ML estimates.

ML-r2SCAN+U shifted to the HSE06 gap predicts that triclinic Fe11Mo5O24 (space group P1, #1) has a long-wavelength refractive index of 2.5.